Surrogate-model predictions

ML-estimated r²SCAN+rVV10 gives Cu3Au-type NbIr3 (100) deposited on cubic C (100) (remark: this method failed a lab check: work of separation) an interface separation energy of 5.97 J/m². ML-estimated r²SCAN+rVV10 gives P63/mmc Hf(0001) on F-43m CdTe(100) (remark: this method failed a lab check: work of separation) an interface separation energy of 1.97 J/m². ML-estimated r²SCAN+rVV10 gives P4/mbm Mo3B2(201) on Pm-3m YZn(110) an interface separation energy of 3.62 J/m². ML-estimated r²SCAN+rVV10 gives hexagonal WC (11-20) deposited on rhombohedral LaSb5O12 (10-14) (remark: this method failed a lab check: work of separation) an interface separation energy of 2.35 J/m². ML-estimated r²SCAN+rVV10 gives hexagonal MoC (10-10) deposited on hexagonal Ho (10-10) an interface separation energy of 4.37 J/m². ML-estimated r²SCAN+rVV10 predicts that Pm-3m BaNbO3(100) on Cmcm HfSi2(010) has an interface separation energy of 2.24 J/m². ML-estimated r²SCAN+rVV10 gives Os(0001) on O-ended PdCoO2(0001) (delafossite structure) (remark: this method has passed no lab check, and failed one on pairs that react) a work of interfacial separation per unit area of 3.36 J/m². ML-estimated r²SCAN+rVV10 predicts that F-43m NiMnSb(100) on F-43m ScNiSb(110) (remark: this method failed a lab check: work of separation) has an interface separation energy of 2.57 J/m². ML-estimated r²SCAN+rVV10 predicts that Nb (110) deposited on RuB2 (210) (remark: this method has passed no lab check, and failed one on pairs that react) has a work of interfacial separation per unit area of 4.55 J/m². ML-estimated r²SCAN+rVV10 gives trigonal TiSe2 (0001) deposited on 6H SiC (0001)B (remark: this method failed a lab check: work of separation) an interface separation energy of 0.92 J/m². ML-estimated r²SCAN+rVV10 predicts that P63/mmc PtSn(10-10) on I4mm BaSrTi2O6(110) [perovskite (100)] (remark: this method failed a lab check: work of separation) has an interface separation energy of 0.97 J/m². ML-estimated r²SCAN+rVV10 predicts that hexagonal Re (10-10) deposited on hexagonal InN (10-10) (remark: this method failed a lab check: work of separation) has an interface separation energy of 2.98 J/m². ML-estimated r²SCAN+rVV10 gives tetragonal MoB (001) deposited on MgCu2-type YNi2 (100) an interface separation energy of 4.06 J/m². ML-estimated r²SCAN+rVV10 predicts that kesterite-type Cu2ZnSnS4 (100) deposited on normal spinel MgIn2S4 (100) has an interface separation energy of 1.01 J/m². ML-estimated r²SCAN+rVV10 gives cubic TbHg (110) deposited on tetragonal ZnF2 (110) (remark: this method failed a lab check: work of separation) an interface separation energy of 2.02 J/m². ML-estimated r²SCAN+rVV10 predicts that Fd-3m ZrMo2(100) on R-3c PrAlO3(01-12) (remark: this method failed a lab check: work of separation) has an interface separation energy of 2.59 J/m². ML-estimated r²SCAN+rVV10 predicts that P-Ti3AlC (110) deposited on D019 Ti3Al (0001) has an interface separation energy of 3.99 J/m². ML-estimated r²SCAN+rVV10 predicts that tetragonal TiH2 (101) deposited on B2 HoHg (110) has an interface separation energy of 1.91 J/m². ML-estimated r²SCAN+rVV10 predicts that Ir (001) deposited on SrMoO3 (110) (remark: this method has passed no lab check, and failed one on pairs that react) has a work of interfacial separation per unit area of 2.86 J/m². ML-estimated r²SCAN+rVV10 gives trigonal CaCd2Sb2 (01-11) deposited on rhombohedral KLaTe2 (01-12) an interface separation energy of 1.1 J/m². ML-estimated r²SCAN+rVV10 gives cubic AuZn (111) deposited on orthorhombic Ag5SbS4 (010) (remark: this method failed a lab check: work of separation) an interface separation energy of 1.14 J/m². ML-estimated r²SCAN+rVV10 gives FeSi-type PdGa (100) deposited on cubic NaF (100) (remark: this method failed a lab check: work of separation) an interface separation energy of 0.39 J/m². ML-estimated r²SCAN+rVV10 predicts that CuAu-type NbIr (101) deposited on hexagonal TaSi2 (10-10) has an interface separation energy of 4.06 J/m². ML-estimated r²SCAN+rVV10 gives Zr(0001) on Mo-ended Mo3Si(110) (A15 structure) (remark: this method has passed no lab check, and failed one on pairs that react) a work of interfacial separation per unit area of 4.44 J/m². ML-estimated r²SCAN+rVV10 predicts that cubic ZrB12 (111) deposited on tetragonal RbN3 (001) (remark: this method failed a lab check: work of separation) has an interface separation energy of 1.6 J/m². ML-estimated r²SCAN+rVV10 predicts that cubic ThN (100) deposited on orthorhombic Nb5B6 (010) has an interface separation energy of 2.49 J/m². ML-estimated r²SCAN+rVV10 gives I41/amd Mo2N(001) on I4/m CsAgO(110) (remark: this method failed a lab check: work of separation) an interface separation energy of 1.08 J/m². ML-estimated r²SCAN+rVV10 gives Fm-3m HoS(100) on Fd-3m YPt2(111) an interface separation energy of 2.17 J/m². ML-estimated r²SCAN+rVV10 predicts that hexagonal Y5Ge3 (10-10) deposited on tetragonal Mn2Au (103) has an interface separation energy of 2.39 J/m². ML-estimated r²SCAN+rVV10 predicts that R-3m Y2C(0001) on P6/mmm YCu5(0001) has an interface separation energy of 2.64 J/m². ML-estimated r²SCAN+rVV10 predicts that CsCl-type HoRh (111) deposited on rhombohedral CaCO3 (0001) (remark: this method failed a lab check: work of separation) has an interface separation energy of 1.39 J/m². ML-estimated r²SCAN+rVV10 predicts that trigonal V6C5 (0001) deposited on body-centered cubic Li (111) has an interface separation energy of 2.88 J/m².